## GaAs–Ga₀.₅₆₂₅Al₀.₄₃₇₅Sb heterointerface on a (110) GaSb substrate
ML-HSE06 with spin–orbit coupling results
predicted energy gap of GaAs: 0.190 eV

## Ga₀.₁₂₅In₀.₈₇₅As–Ga₀.₄₃₇₅Al₀.₅₆₂₅Sb heterointerface on a (110) InP substrate
ML-HSE06 with spin–orbit coupling results
predicted energy gap of In₀.₈₇₅Ga₀.₁₂₅As: 0.389 eV